Calculated results with some random noise added

## GaAs, N interstitial with charge 0, zinc-blende, unpaired electrons: 1
approximate r2SCAN results
migration enthalpy (in all three dimensions): 1.4 eV

## 4H-CSi, vanadium-on-silicon substitution paired with the carbon self-interstitial
approximate HSE06 hybrid DFT results
ε(2+/+) − E_v: 1.05 eV

## monoclinic Ga2O3, aluminum on the gallium site next to substitutional sulfur on the oxygen sublattice
approximate HSE06 results
CBM-referenced depth of ε(+2/0): 3.35 eV

## HfO2, Be in interstitial configuration [+2], polar orthorhombic
approximate r2SCAN results
rate-limiting migration barrier (along [0 0 1]): 0.32 eV

## monoclinic ZrO2, 1NN complex of F occupying one O site with the Y_Zr substitutional defect
approximate HSE06 results
energy released by the reaction F_O(0) + Y_Zr(-1) → F_O–Y_Zr(-1): 0.37 eV

## AlN in P63mc, 0 state of interstitial Co atoms, wurtzite, unpaired electrons: 1
approximate HSE06 results
remark: The lowest form's or the saddle's largest moves, in the smaller cell and then in HSE06, add up to over 0.8 Å, so HSE06's value is less sure
migration barrier (within the (0 0 1) plane): 0.66 eV

## quartz (SiO2) in P3221, Ga_Si substitution
approximate HSE06 results
location of ε(+1/0) above the valence band edge: -0.27 eV

## wurtzite GaN, nitrogen atom at an interstitial site beside carbon at a gallium site
approximate HSE06 results
pair binding energy at total charge +1: 2.12 eV

## α-Al2O3, N_O substitution
approximate HSE06 results
transition level above valence band (0/-1): 3.17 eV

## β-Si3N4, P on Si's site next to a vacancy of Si
approximate HSE06 results
remark: the host may rearrange around P_Si–v_Si(-2); P_Si–v_Si can rearrange into a lower defect
position of the -2/-3 level above the VBM: 3.02 eV

## HfZrO4 in Pc, vacancy on the O site, an ordered alloy
approximate HSE06 results
0/-1 charge-state transition energy above the VBM: 5.46 eV

## diamond cubic Si, Pt on the Si sublattice immediately neighbouring interstitial C
approximate HSE06 results
remark: Pt_Si–C_i(0) can rearrange into a lower defect; the host may rearrange around Pt_Si–C_i(0); Pt_Si–C_i can rearrange into a lower defect
transition level above valence band (0/-1): 0.73 eV